- orthorhombic YGeF7 [Pmmn, No. 59], fluorine diffusion via vacancies, ion charge: -1, path: the easiest: ML-r2SCAN+rVV10 on a learned potential's paths diffusion barrier 0.3 eV
- monolayer MoTe2–a-TiO1.45N0.36 interface: ML-r2SCAN with hybrid band edges (remark: a learned potential made the glass; this method failed a lab check) conduction band discontinuity ΔEc (positive if higher in the insulator) -0.1 eV
- rhombohedral Y8VMo3SO3 [R3m, No. 160]: ML-r2SCAN+rVV10 bulk modulus B 104 GPa
- hexagonal Zr3Cu4Au2 [P-62m, No. 189], Cu–Au exchange defect, charge: 0: ML-r²SCAN energy required to interchange two atoms on nearby lattice sites 0.4 eV